# Surrogate-model predictions for possibly hypothetical materials

compound  symmetry  case  functional  IP [eV]
ordered CdSi<sub>0.25</sub>Sn<sub>0.5</sub>Ge<sub>0.25</sub>N<sub>2</sub>  P2/c, #13  (001) surface  ML-r²SCAN  4.84